Learned estimates of DFT results for possibly hypothetical materials (not first-principles results)

We ran ML-r2SCAN + spin-orbit coupling on Be$_{18}$B$_{6}$TeW$_{3}$S$_{2}$O$_{44}$ [P$\bar{1}$, #2] and found that its E$_{g}$ (r2SCAN+SOC) is 1.86 eV.
When strontium metaphosphate (SrP$_{2}$O$_{6}$) [C2/c, #15] is calculated with ML-r2SCAN + spin-orbit coupling, the E$_{g}$ (r2SCAN+SOC) is 6.32 eV.